Machine-learning estimates, not calculations

{"formula": "beta-carborundum", "case": "Be incorporated on the C sublattice next to N incorporated on the C sublattice", "xc": "estimated HSE06", "binding energy (positive if they attract) (between neutral defects) [eV]": 2.16}
{"formula": "m-hafnium(IV) oxide", "case": "Ba incorporated on the Hf sublattice next to Re incorporated on the Hf sublattice", "xc": "ML-predicted HSE06", "remark": "shallow levels aren't counted", "transition level above valence band (-1/-2) [eV]": 4.22}